Machine-learning estimates, not calculations

- zinc-blende ZnTe(110)/monoclinic BiS2(10-1): ML-r2SCAN+rVV10 work of separation 0.35 J/m²
- rock-salt ThP(100)/marcasite-type CuSe2(101): ML-r2SCAN+rVV10 work of separation 1.84 J/m²